ML estimates for materials that may not exist (not simulated directly).

At the ML-r2SCAN+rVV10 with HSE06 band edges level, orthorhombic Hf$_{3}$AlN(001) deposited on orthorhombic Ag$_{3}$PS$_{4}$(010) (remark: this method failed a lab check) shows an electron barrier of 1.2 eV. According to ML-LDA, Hf$_{5}$Ag$_{6}$H$_{10}$Pd$_{9}$ [#2] has a shear modulus of 49 GPa. At the ML-r2SCAN+rVV10 level, Ba2IrB [R3m] shows a plasma frequency of 2.9 eV. According to ML-r2SCAN, the YBaSiO$_{3}$N(101) surface [#29] has an ionization potential of 3.7 eV. According to ML-r2SCAN, the (01-12) surface of CuMnO2 [P3121] has an ionization potential of 4.7 eV. At the ML-r2SCAN level, amorphous Sb18Ge13Ag69 (remark: a learned potential made the glass) shows a static dielectric constant of 23. According to ML-HSE06, W$_{3}$La$_{2}$O$_{12}$ [#146] has a predicted band gap of 5.8 eV. At the ML-r2SCAN+rVV10 with HSE06 band edges level, orthorhombic Ca$_{2}$Ge(100) covered by trigonal Nd$_{2}$O$_{2}$Se(01-11) (remark: 4f levels left out) shows a valence offset (film less substrate) of -2.4 eV. At the ML-r2SCAN+rVV10 with HSE06 band edges level, RuAl(110) on Ta2O5(110) (B-type pentoxide structure) shows an electron barrier of 1.6 eV. According to ML-r2SCAN+rVV10, WAl$_{3}$MnTa$_{8}$ [#166] has a shear modulus of 95 GPa. According to ML-r2SCAN, the Sc$_{2}$Hf$_{10}$RbN$_{11}$(11-1) surface [#15] has a surface energy of 1.5 J/m2. According to ML-DD-RSH-CAM, chromium at the aluminum position (Cr$_\text{Al}$) in FeZn$_{4}$AlLi$_{2}$Te$_{4}$S$_{4}$ [#121] (remark: further charges may be stable) has a transition level above valence band (0/-1) of 1.1 eV. At the ML-r2SCAN level, a neutral vacant gold site (Va$_\text{Au}$) in AuNb$_{2}$Si$_{3}$ [#69] (Au-rich) shows a formation energy of 0.5 eV. At the ML-r2SCAN+rVV10 level, LiBr [#129] shows a formation energy of -1.7 eV/atom. At the ML model of a learned potential level, amorphous Al84La9Si7 oxide shows a density of 3.3 g/cm³. According to ML-r2SCAN+rVV10, MoWSi$_{2}$P$_{6}$ [#164] has an electron effective mass of 0.5 m_e.